Surrogate-model predictions

film of Rh(110) [Fm3̄m] on PbSe(110) [Fm3̄m] | ML-predicted r²SCAN+rVV10 (remark: this method failed a lab check: work of separation) | work of separation W_sep: 2.03 J m-2
film of Co(100) [Fm3̄m] on Pd₁₆S₇(110) [I4̄3m] | ML-predicted r²SCAN+rVV10 | work of separation W_sep: 3.05 J m-2
film of Y₂C₃(110) [I4̄3d] on TiAl(001) [P4/mmm] | ML-predicted r²SCAN+rVV10 | work of separation W_sep: 2.63 J m-2
film of Pd₂Si(112̄1) [P6̄2m] on Tc(101̄1) [P6₃/mmc] | ML-predicted r²SCAN+rVV10 | work of separation W_sep: 4.21 J m-2
Pnma Ru2Si(001) on P63/mmc Ti(0001) | ML-predicted r²SCAN+rVV10 | work of separation W_sep: 5.36 J m-2
Fd-3m HfW2(111) on P63/mmc MoTe2(0001) | ML-predicted r²SCAN+rVV10 (remark: this method failed a lab check: work of separation) | work of separation W_sep: 1.82 J m-2
P63/mmc Ho(0001) on P63/mmc MnAs(10-10) | ML-predicted r²SCAN+rVV10 | work of separation W_sep: 2.88 J m-2
Im-3m W(111) on Pm-3m ErMg(100) | ML-predicted r²SCAN+rVV10 | work of separation W_sep: 3.66 J m-2
film of Hf(0001) [P6₃/mmc] on Zr₂Si(001) [I4/mcm] | ML-predicted r²SCAN+rVV10 | work of separation W_sep: 3.65 J m-2
film of ZrGe₂(010) [Cmcm] on CuGaS₂(110) [I4̄2d] | ML-predicted r²SCAN+rVV10 (remark: this method failed a lab check: work of separation) | work of separation W_sep: 1.62 J m-2
film of TiRe(100) [Pm3̄m] on NbGa₃(101) [I4/mmm] | ML-predicted r²SCAN+rVV10 | work of separation W_sep: 4.88 J m-2
film of RuAl(100) [Pm3̄m] on HfTe₃(001) [P2₁/m] | ML-predicted r²SCAN+rVV10 | work of separation W_sep: 3.05 J m-2
Cmcm NiB(010) on F-43m InP(100) | ML-predicted r²SCAN+rVV10 (remark: this method failed a lab check: work of separation) | work of separation W_sep: 2.17 J m-2
film of Y₆WO₁₂(011̄2) [R3̄] on NaF(100) [Fm3̄m] | ML-predicted r²SCAN+rVV10 | work of separation W_sep: 0.74 J m-2
film of GeTe(100) [Fm3̄m] on Ba₃TiS₅(001) [I4/mcm] | ML-predicted r²SCAN+rVV10 | work of separation W_sep: 0.67 J m-2
film of CaMg₂N₂(101̄1) [P3̄m1] on MgB₄(001) [Pnma] | ML-predicted r²SCAN+rVV10 | work of separation W_sep: 2.08 J m-2